# Properties predicted by machine learning for materials that may not exist (not simulated directly)

Crystal  Symmetry  Case  Functional  Formation energy of a close antisite pair [eV]
Mg5ZnCl12  C2/m, #12  Cl–Mg antisite pair, charge: 0  ML-r²SCAN+rVV10  5.04
Ba2Rh5Cu4  Fmmm, #69  Cu–Rh antisite pair, charge: 0  ML-r2SCAN  -0.10
Ba3Ru2P4  P2_1, #4  Ru–P antisite pair, charge: 0  ML-r2SCAN  2.76
SeO2 (selenious anhydride)  P4_12_12, #92  O–Se antisite pair, charge: 0  ML-r2SCAN  4.72
TlPd2S3  P-3m1, #164  Pd–Tl antisite pair, charge: 0  ML-r2SCAN  2.45
Os5CuSn3  P6_3/mcm, #193  Cu–Sn antisite pair, charge: 0  ML-r2SCAN  0.83
Mn7Ni9  I4/mmm  Mn and Ni on each other's sites, charge: 0  ML-r2SCAN  0.45
FeP2S4  C2/m  P and Fe on each other's sites, charge: 0  ML-r2SCAN  1.99
Ta2NbW  Fm-3m  W and Nb on each other's sites, charge: 0  ML-r2SCAN  -0.14
SrBaMgAs2  Cmc2_1, #36  Ba–Sr antisite pair, charge: 0  ML-r²SCAN+rVV10  0.44
LaMo6Te8  R-3  Te and La on each other's sites, charge: 0  ML-r²SCAN+rVV10  3.71
Y2NiSiO6  P1  Si and Ni on each other's sites, charge: 0  ML-r2SCAN  2.09
Mn3Bi2S2  P-1  Bi and Mn on each other's sites, charge: 0  ML-r2SCAN  2.08
Nb2AlGa3NiN8  C2/m, #12  Ga–Al antisite pair, charge: 0  ML-r2SCAN  -0.49
Mg6AgIn2  P-62m  Ag and In on each other's sites, charge: 0  ML-r2SCAN  0.20
ordered AlSb0.125P0.875  F-43m, #216  P–Sb antisite pair, charge: 0  ML-r²SCAN+rVV10  -0.38
La3HfC2  P6_3/mmc, #194  Hf–La antisite pair, charge: 0  ML-r2SCAN  1.87
Co3Se2  R32, #155  Co–Se antisite pair, charge: 0  ML-r2SCAN  4.88
Hf3Sc3Zn2  R-3m, #166  Zn–Sc antisite pair, charge: 0  ML-r2SCAN  1.00
MgGa4O7  C2/c  Mg and Ga on each other's sites, charge: 0  ML-r2SCAN  1.03
quasi-skutterudite Sr3Rh4Sn13  Pm-3n, #223  Sn–Sr antisite pair, charge: 0  ML-r2SCAN  1.06
Mg7Zn2HgO10  Pcca  Zn and O on each other's sites, charge: 0  ML-r2SCAN  8.07
Fe2P3Si3  P21/c  P and Si on each other's sites, charge: 0  ML-r2SCAN  0.44
NiCo2Se4  Fd-3m, #227  Co–Ni antisite pair, charge: 0  ML-r2SCAN  0.23